Estimates for ideal, clean interfaces

crystal, theory, work of separation [J/m^2]
MoP(0001) on TaSb2(20-1), surrogate r²SCAN+rVV10, 3.46
Nb5B6(010) on ZrRu(100), surrogate r²SCAN+rVV10, 6.7
ScSe(100) on NiSb(10-11), surrogate r²SCAN+rVV10, 1.8
Ru2B3(10-12) on LiTl(110), surrogate r²SCAN+rVV10, 2.48